Machine-learning estimates, not calculations

## Ca₄P₂O(110)/Cu₂ZnSiS₄(010) interface
ML-estimated r²SCAN+rVV10 results
work of separation: 0.76 J/m²

## Nb(111)/GaAs(110) interface
ML-estimated r²SCAN+rVV10 results
remark: this method failed a lab check: work of separation
work of separation: 3.09 J/m²

## Ta₂Ni(101)/Ti₅Al₂C₃(0001) interface
ML-estimated r²SCAN+rVV10 results
work of separation: 4.31 J/m²

## BaMoO₃(110)/CdGeAs₂(100) interface
ML-estimated r²SCAN+rVV10 results
remark: this method failed a lab check: work of separation
work of separation: 0.8 J/m²